Estimated by a model fitted to DFT

When substitutional Sn on the Hf sublattice next to Te replacing an O atom in polar orthorhombic HfO2 is calculated with ML-HSE06, the binding energy associated with Sn_Hf(0) + Te_O(+8) → Sn_Hf–Te_O(+8) is 0.19 eV.